Values estimated by a neural network (not calculations).

Calculations on C2/m Al2O3(100) covered by P6_3/mmc CuS(0001) with ML-r2SCAN+rVV10 with HSE06 band edges (remark: this method failed a lab check) yield an Ec − EF at the interface of 2.19 eV. With ML-r2SCAN+rVV10 with HSE06 band edges, we obtain for P-6m2 WN(10-12) on F-43m ZnO(100) (remark: this method failed a lab check) an Ec − EF at the interface of 0.23 eV. Calculations on Pm-3m Rb3AuO(110) covered by P6_3/mmc V2AlC(10-10) with ML-r2SCAN+rVV10 with HSE06 band edges (remark: this method failed a lab check) yield an Ec − EF at the interface of 0.49 eV. With ML-r2SCAN+rVV10 with HSE06 band edges, we obtain for P6_3mc AlN(0001)A covered by P4_2/mnm IrO2(101) (remark: this method failed a lab check) an Ec − EF at the interface of 3.50 eV. Calculations on Fm-3m HfN(100) on P-4m2 Si3Ge(112) [diamond structure (110)] with ML-r2SCAN+rVV10 with HSE06 band edges (remark: this method failed a lab check) yield an Ec − EF at the interface of 0.80 eV. With ML-r2SCAN+rVV10 with HSE06 band edges, we obtain for F-43m VFeSb(110) covered by Pbcn Mo2C(010) (remark: this method failed a lab check) an Ec − EF at the interface of 0.70 eV. With ML-r2SCAN+rVV10 with HSE06 band edges, we obtain for P-62m Pd2Si(11-21) on F-43m CdSe(110), fit 3 (remark: this method failed a lab check) an Ec − EF at the interface of 0.01 eV. Calculations on Pnma PrScO3(101) covered by P4/mmm NbRu(110), coincidence cell 3 with ML-r2SCAN+rVV10 with HSE06 band edges (remark: this method failed a lab check; 4f levels left out) yield an Ec − EF at the interface of 1.97 eV. With ML-r2SCAN+rVV10 with HSE06 band edges, we obtain for Fd-3m MgSc2S4(100) covered by P-6m2 WN(10-12) (remark: this method failed a lab check) an Ec − EF at the interface of 0.43 eV. With ML-r2SCAN+rVV10 with HSE06 band edges, we obtain for P-3m1 BaMg2Sb2(0001) covered by P3_112 V6C5(0001), coincidence cell 3 (remark: this method failed a lab check) an Ec − EF at the interface of 0.24 eV. With ML-r2SCAN+rVV10 with HSE06 band edges, we obtain for C2/c CaAl4O7(100) covered by I4_1/amd Mo2N(100) (remark: this method failed a lab check) an Ec − EF at the interface of 1.44 eV. With ML-r2SCAN+rVV10 with HSE06 band edges, we obtain for Pnma Ca2Si(001) covered by Pnma Ni3B(001) (remark: this method failed a lab check) an Ec − EF at the interface of 0.57 eV. Calculations on Immm Sr2PdO3(001) covered by Fm-3m Pt(111) with ML-r2SCAN+rVV10 with HSE06 band edges (remark: this method failed a lab check) yield an Ec − EF at the interface of 0.94 eV. Calculations on Pnma Sb2Se3(100) covered by P4_2/mnm IrO2(101) with ML-r2SCAN+rVV10 with HSE06 band edges (remark: this method failed a lab check) yield an Ec − EF at the interface of 0.61 eV. With ML-r2SCAN+rVV10 with HSE06 band edges, we obtain for R3m Ga3PO7(11-20) covered by I4/mmm TiH2(101) (remark: this method failed a lab check) an Ec − EF at the interface of 1.33 eV. With ML-r2SCAN+rVV10 with HSE06 band edges, we obtain for Fm-3m PbSe(100) covered by P6_3/mmc Nb4AlC3(0001) (remark: this method failed a lab check) an Ec − EF at the interface of -0.07 eV. Calculations on Fm-3m Rb2Te(110) covered by R-3m PtTe(0001) with ML-r2SCAN+rVV10 with HSE06 band edges (remark: this method failed a lab check) yield an Ec − EF at the interface of 1.75 eV. With ML-r2SCAN+rVV10 with HSE06 band edges, we obtain for Im-3m V(100) on P4/nmm LaCuOS(102), fit 3 (remark: this method failed a lab check) an Ec − EF at the interface of 1.03 eV. With ML-r2SCAN+rVV10 with HSE06 band edges, we obtain for Pnma Ca2GeO4(010) covered by P6_3/mmc Nd(0001), coincidence cell 2 (remark: this method failed a lab check; 4f levels left out) an Ec − EF at the interface of 0.44 eV. With ML-r2SCAN+rVV10 with HSE06 band edges, we obtain for P2/c GdTaO4(11-1) covered by P6_3/mmc V2AlC(0001) (remark: this method failed a lab check; 4f levels left out) an Ec − EF at the interface of 1.26 eV. With ML-r2SCAN+rVV10 with HSE06 band edges, we obtain for P31c Si3N4(10-10) covered by Immm V3B4(001) (remark: this method failed a lab check) an Ec − EF at the interface of 3.69 eV. With ML-r2SCAN+rVV10 with HSE06 band edges, we obtain for P-3m1 SnSe2(0001) covered by Pm-3m ThTe(110) (remark: this method failed a lab check) an Ec − EF at the interface of 0.12 eV. Calculations on P6_3/mmc MoSe2(0001) covered by P6_3/mmc Ti(0001) with ML-r2SCAN+rVV10 with HSE06 band edges (remark: this method failed a lab check) yield an Ec − EF at the interface of 0.63 eV. With ML-r2SCAN+rVV10 with HSE06 band edges, we obtain for I4/mcm Fe2B(001) on I4/mmm Ca4Bi2O(001) (remark: this method failed a lab check) an Ec − EF at the interface of 0.46 eV. Calculations on Pm-3m ScPt3(110) on F-43m BeTe(110) with ML-r2SCAN+rVV10 with HSE06 band edges (remark: this method failed a lab check) yield an Ec − EF at the interface of 1.63 eV. With ML-r2SCAN+rVV10 with HSE06 band edges, we obtain for R-3m ZnSiN2(01-12) covered by P-62m TaN(10-10) (remark: this method failed a lab check) an Ec − EF at the interface of 1.73 eV. With ML-r2SCAN+rVV10 with HSE06 band edges, we obtain for P4/mmm Ba2Nb5O9(001) on Pmmm KAuO2(010) (remark: this method failed a lab check) an Ec − EF at the interface of 0.59 eV. Calculations on Fdd2 Au2O3(110) covered by P4_2/mnm TaO2(100) with ML-r2SCAN+rVV10 with HSE06 band edges (remark: this method failed a lab check) yield an Ec − EF at the interface of 1.22 eV. With ML-r2SCAN+rVV10 with HSE06 band edges, we obtain for Pca2_1 HfO2(100) covered by P6_3/mmc NbSe2(0001), coincidence cell 2 (remark: this method failed a lab check) an Ec − EF at the interface of 3.33 eV. With ML-r2SCAN+rVV10 with HSE06 band edges, we obtain for Pbcn CaB2O4(101) covered by Fm-3m TiC(100) (remark: this method failed a lab check) an Ec − EF at the interface of 3.18 eV. With ML-r2SCAN+rVV10 with HSE06 band edges, we obtain for I4/m RbAgO(110) covered by Fm-3m Au(111) (remark: this method failed a lab check) an Ec − EF at the interface of 1.49 eV. With ML-r2SCAN+rVV10 with HSE06 band edges, we obtain for Fm-3m Na2O(110) covered by I4/mmm NbPd3(001) (remark: this method failed a lab check) an Ec − EF at the interface of 0.11 eV.